Estimates for ideal, clean interfaces

Calculations on a film of Pt$_2$Si$_3$(0001) on dysprosium oxytelluride (101) with estimated r²SCAN+rVV10 (remark: this method failed a lab check: work of separation) yield an ideal work of separation of 1.72 J/m^2. With estimated r²SCAN+rVV10, we obtain for a film of PrMg$_2$(111) on calcium(110) an ideal work of separation of 1.32 J/m^2.